Properties predicted by machine learning for real and hypothetical materials (not first-principles results).

[ML-r2SCAN with HSE06 band edges] O-terminated diamond(100)/PtTe interface (remark: this method failed a lab check): electron barrier = 2.5 eV
[ML-r2SCAN with HSE06 band edges] SiGe(100)/Yb₃Si₅ interface (remark: this method failed a lab check): electron barrier = 0.4 eV
[ML-r2SCAN with HSE06 band edges] 6H-SiC(0001)/ScIr₂ interface (remark: this method failed a lab check): electron barrier = 1.2 eV
[ML-DFT-r2SCAN] orthorhombic Fe₂Sb₃ (space group Pmmm): plasma frequency = 2.3 eV
[ML-r2SCAN with HSE06 band edges] SrCu2O2 (space group I41/amd), Cl on O's site (remark: further charges may be stable): transition level above valence band (+1/0) = 2.1 eV
[ML-DFT-r2SCAN] Zn3Cr6Fe2NiN3 (space group P-1), (112) surface: adsorption energy of H by r2SCAN = -0.9 eV
[an ML model of the study of a defect (r2SCAN, against HSE06's band edges)] orthorhombic Pt₃Rb₂Se₄ (space group Fmmm), thulium substitutional on platinum (TmPt) (remark: further charges may be stable): defect's formation energy in mid-gap, under the growth that favours it = 2.3 eV
[ML-r2SCAN+rVV10 with HSE06 band edges] hexagonal Ta₂AlC(0001)/cubic La₂Hf₂O₇(110), fit 2 (remark: this method failed a lab check): electron barrier = 2.0 eV
[ML-HSE06 + SOC] interface of Si₀.₈₇₅Ge₀.₀₆₂₅Sn₀.₀₆₂₅ with Si, strained to Ge₀.₉₀₆₂₅Sn₀.₀₉₃₇₅ (001) (remark: this method failed a lab check): hole barrier from the first layer into the second = 0.1 eV
[ML-DFT-r2SCAN] Hf2Zr5Ta4N4 (space group R-3m), (01-15) surface: work function = 3.6 eV
[ML-DFT-r2SCAN] YSc5SiSn2Ru4 (space group R3): bulk modulus = 121 GPa
[ML-r2SCAN+U] Te3(PO4)2 (space group P21/c), neutral Te vacancy, Te-rich: formation energy = 3.5 eV
[ML-DFT-r2SCAN] Ho3Sc7Ag3As9 (space group P4/nmm): plasma frequency = 2.6 eV
[ML-DFT-r2SCAN] Ba7Au4O (space group C2/m): plasma frequency = 1.8 eV
[ML-DFT-HSE06] melt-quenched amorphous 40.9Y₂O₃–54SrO–5.1Ga₂O₃ (mol%) (remark: a learned potential made the glass): estimated gap with tail states = 4.4 eV
[ML-DFT-r2SCAN] cubic Fe (space group Im3̄m), Ge at infinite dilution: heat of solution from its element = -0.3 eV
[ML-DFT-r2SCAN] orthorhombic NiTa₃(010) (space group Cmcm): surface energy = 2.6 J/m2
[ML-DFT-r2SCAN] tetragonal MnAsS (space group I4̄m2): bulk modulus = 51 GPa
[ML-r2SCAN+rVV10 with HSE06 band edges] cubic LiCl(100)/inverse perovskite K₃AuO(100) heterointerface: valence offset (film less substrate) = -3.8 eV
[ML-HSE06 + SOC] interface of In₀.₂₅Ga₀.₇₅As₀.₁₈₇₅Sb₀.₈₁₂₅ with Ga₀.₈₇₅Al₀.₁₂₅Sb, strained to InP₀.₉₃₇₅Sb₀.₀₆₂₅ (001) (remark: this method failed a lab check): electron barrier from the first layer into the second = 0.4 eV
[ML-DFT-r2SCAN] tetragonal Ba₂Nb₅S₄ (space group I4/mcm): formation energy = -1.2 eV/atom
[ML-r2SCAN+rVV10] Fm-3m KCl(110) on Pnma PbBi2S4(100) (remark: this method failed a lab check): work of separation = 0.3 J/m²
[ML-HSE06 with spin-orbit coupling where it matters, averaged at 300 K, over all directions] hexagonal TiAlY₃S₇ (space group P6₃): mean hole mass in HSE06 = 1.0 mₑ
[ML-r2SCAN+rVV10] hexagonal CdSe(112̄0)/TiO₂(101) [P4₂/mnm] junction (remark: this method failed a lab check): work of separation = 0.5 J/m²
[ML-DFT-r2SCAN] HfTa2As3 (space group Pnma): mean linear thermal expansion at 300 K = 8 ppm/K
[ML-DFT-HSE06] cubic Ag₃AsS₄ (space group P4̄3m), palladium substitutional on arsenic (PdAs) (remark: further charges may be stable): transition level above valence band (0/-1) = 0.7 eV
[ML-DFT-r2SCAN] trigonal AlSi (space group P3̄): mean linear thermal expansion at 300 K = 9 ppm/K
[ML-r2SCAN+rVV10] melt-quenched amorphous 73Al₂O₃–27P₂O₅ (mol%) (remark: a learned potential made the glass): density = 2.9 g/cm³
[ML-r2SCAN+rVV10 with HSE06 band edges] SnS₂ monolayer/TaN(100) interface (remark: this method failed a lab check): electron barrier = 0.3 eV
[ML-r2SCAN with HSE06 band edges] InAs(110)/ScAg interface (remark: this method failed a lab check): electron barrier = -0.6 eV
[ML-r2SCAN+rVV10] fcc Cu(110)/cubic PbTe(100) junction (remark: this method failed a lab check): work of separation = 1.5 J/m²
[ML-r2SCAN+rVV10] tetragonal FePt(100)/cubic Bi₂Sn₂O₇(110) junction (remark: this method failed a lab check): work of separation = 1.6 J/m²